# A fitted model's guesses

Within ML-DFT-r2SCAN, rhombohedral SrK6F12 in R-3 is found to have a m_e* of 16 m_0.
W–Co–Nb–Si metallic glass (44 at.% W, 34 at.% Co, 12 at.% Nb and 10 at.% Si) was studied in ML-DFT-r2SCAN (remark: a learned potential made the glass; the modulus is about 15% above a fully relaxed glass's), where its elastic modulus (E) equals 200 GPa.